Machine-learning estimates (not simulated directly)

Task: estimate the ML-r²SCAN+rVV10 with HSE06 band edges result for 1L-GaTe on a NbSe2 electrode (remark: this method failed a lab check).
Answer: electron barrier 1.68 eV

Task: estimate the ML-r²SCAN+rVV10 with HSE06 band edges result for 1L-WS2 on a Zr(10-10) electrode (remark: this method failed a lab check).
Answer: electron barrier 0.75 eV

Task: estimate the ML-r²SCAN+rVV10 with HSE06 band edges result for monolayer BiOI on Pt(100) (remark: this method failed a lab check).
Answer: electron barrier -0.25 eV

Task: estimate the ML-r²SCAN+rVV10 with HSE06 band edges result for 1L-PtTe2 on a Pb(110) electrode (remark: this method failed a lab check).
Answer: electron barrier 0.63 eV

Q: What does ML-r²SCAN+rVV10 with HSE06 band edges give for 1L-PtS2 on a 1T-TaS2 electrode (remark: this method failed a lab check)?
A: The electron barrier is 0.96 eV.

Q: What does ML-r²SCAN+rVV10 with HSE06 band edges give for 1L-ZrSe2 on a TiN(100) electrode (remark: this method failed a lab check)?
A: The electron barrier is 0.18 eV.

Task: estimate the ML-r²SCAN+rVV10 with HSE06 band edges result for 1L-WSi2N4 on a TiN(100) electrode (remark: this method failed a lab check).
Answer: electron barrier 0.08 eV

Q: What does ML-r²SCAN+rVV10 with HSE06 band edges give for monolayer Bi2Te3 on Bi(01-12) (remark: this method failed a lab check)?
A: The electron barrier is -0.65 eV.

Q: What does ML-r²SCAN+rVV10 with HSE06 band edges give for 1L-Bi2Se3 on a TaSe2 electrode (remark: this method failed a lab check)?
A: The electron barrier is 0.09 eV.

Task: estimate the ML-r²SCAN+rVV10 with HSE06 band edges result for 1L-GaSe on a CuZn(110) electrode (remark: this method failed a lab check).
Answer: electron barrier 0.97 eV

Task: estimate the ML-r²SCAN+rVV10 with HSE06 band edges result for monolayer GaS on Al(100) (remark: this method failed a lab check).
Answer: electron barrier 0.84 eV

Q: What does ML-r²SCAN+rVV10 with HSE06 band edges give for monolayer GaS on Cu(111) (remark: this method failed a lab check)?
A: The electron barrier is 0.55 eV.